Estimated by a model fitted to DFT

R-3m LiPb(11-20) on P-62m TaN(10-10) was studied in ML-r2SCAN+rVV10, where its work of separation equals 2.51 J/m². the K3Bi(0001)/PbF2(111) interface was studied in ML-r2SCAN+rVV10, where its work of separation equals 0.37 J/m². Within ML-r2SCAN+rVV10, the ZrN(100)/Na2HgO2(001) interface (remark: this method failed a lab check: work of separation) is found to have a work of separation of 2.89 J/m². the Ti3InN(100)/TaN(11-20) (P-62m) interface was studied in ML-r2SCAN+rVV10, where its work of separation equals 4.7 J/m². Within ML-r2SCAN+rVV10, the TiAlN2(110) [rock salt (100)]/ZrTe3(001) interface is found to have a work of separation of 1.12 J/m². Within ML-r2SCAN+rVV10, the Ta2GaC(0001)/BiCuS2(001) interface (remark: this method failed a lab check: work of separation) is found to have a work of separation of 3.1 J/m². the NiSb2(101)/Ba4As2O(110) interface was studied in ML-r2SCAN+rVV10 (remark: this method failed a lab check: work of separation), where its work of separation equals 0.74 J/m². the GdSb(100)/Ba2PbO4(001) interface was studied in ML-r2SCAN+rVV10 (remark: this method failed a lab check: work of separation), where its work of separation equals 1.75 J/m².